{"compound": "rhombohedral NaMn2AsO6", "space_group": "R3", "method": "ML-r²SCAN+U", "mean electron mass [m_e]": 2.66}
{"compound": "monoclinic CoP2O6", "space_group": "C2/c", "system": "Co vacancy defect (Vac_Co), in the growth that favours it most", "method": "ML-r²SCAN with HSE06 band edges", "remark": "further charges may be stable", "formation energy with Fermi level in mid gap [eV]": 0.82}